{"formula": "BeBa2B6C6", "sg": "#62", "xc": "ML-DFT (r2SCAN)", "splitting between the lowest and second-lowest conduction bands [eV]": 0.16}
{"formula": "V2Pd3Mn2", "sg": "#12", "xc": "ML-DFT (r2SCAN)", "normalized volume derivative of the magnetic moment, (V/M)(dM/dV)": 0.85}